Output of a DFT surrogate for materials that may not exist (not simulated directly).

ML-r2SCAN+rVV10 with HSE06 band edges predicts that Gd on Cd's site in HgCdS2 in Pmn21 (in the growth that favours it most) (remark: further charges may be stable) has a formation energy with Fermi level in mid gap of 0.3 eV.